A fitted model's guesses for possibly hypothetical materials (not calculations):

We ran an ML model of a dielectric-dependent hybrid+SOC on AgNbO3/SrTiO3 on PbTiO3(001) (remark: this method failed a lab check) and found that its hole barrier from AgNbO3 into SrTiO3 is 0.54 eV.

We ran an ML model of a dielectric-dependent hybrid+SOC on a β-Al0.75In0.25GaO3/β-Al1.25Ga0.75O3 heterostructure, coherently strained to (−201)-oriented β-Al0.75Ga1.25O3 (remark: this method failed a lab check) and found that its hole barrier from β-Al0.75In0.25GaO3 into β-Al1.25Ga0.75O3 is 0.42 eV.

We ran an ML model of a dielectric-dependent hybrid+SOC on a β-Al0.25Ga1.75O3/β-Ga2Te3 heterostructure, coherently strained to (010)-oriented β-Al1.25In0.25Ga0.5O3 (remark: this method failed a lab check) and found that its hole barrier from β-Al0.25Ga1.75O3 into β-Ga2Te3 is -0.66 eV.

We ran an ML model of a dielectric-dependent hybrid+SOC on a PbZrO3/BaSn0.5Ge0.5O3 heterostructure, coherently strained to (001)-oriented LaAl0.5Sc0.5O3 (remark: this method failed a lab check) and found that its hole barrier from PbZrO3 into BaSn0.5Ge0.5O3 is 1.17 eV.

When a NaSbO3/LaCoO3 heterostructure, coherently strained to (001)-oriented LaScO3 is calculated with an ML model of a dielectric-dependent hybrid+SOC (remark: this method failed a lab check), the hole barrier from NaSbO3 into LaCoO3 is -0.56 eV.

When a β-Al1.5Ga0.5O3/β-Al0.75Ga1.25O3 heterostructure, coherently strained to (010)-oriented β-Al1.25In0.25Ga0.5O3 is calculated with an ML model of a dielectric-dependent hybrid+SOC (remark: this method failed a lab check), the hole barrier from β-Al1.5Ga0.5O3 into β-Al0.75Ga1.25O3 is -0.16 eV.

We ran an ML model of a dielectric-dependent hybrid+SOC on a Sr0.5Pb0.5SnO3/Ca0.5Pb0.5SnO3 heterostructure, coherently strained to (001)-oriented LaScO3 (remark: this method failed a lab check) and found that its hole barrier from Sr0.5Pb0.5SnO3 into Ca0.5Pb0.5SnO3 is -0.16 eV.

We ran an ML model of a dielectric-dependent hybrid+SOC on a LaScO3/NaSbO3 heterostructure, coherently strained to (001)-oriented SrTiO3 (remark: this method failed a lab check) and found that its hole barrier from LaScO3 into NaSbO3 is 0.84 eV.